Estimated by a model fitted to DFT

A C–Si defect pair (C_i–Si_Hf) in baddeleyite-type hafnia was studied in surrogate HSE06 (remark: shallow levels aren't counted), where its (4-/3-) level's depth below the conduction band minimum equals 0.16 eV.

An O–Li defect pair (O_i–Li_i) in α-aluminum oxide was studied in ML-HSE06 (remark: shallow levels aren't counted), where its (+/2+) level's depth below the conduction band minimum equals 7.38 eV.